Estimated by a model fitted to DFT

HfO2 (space group Pca21), Fe on Hf's site next to a vacancy of Hf
functional: ML-predicted HSE
remark: shallow levels aren't counted
transition level above valence band (-3/-5): 2.23 eV

α-Al2O3 (space group R-3c), Zn on Al's site next to interstitial Li
functional: ML-estimated HSE
remark: shallow levels aren't counted
transition level above valence band (0/-2): 7.85 eV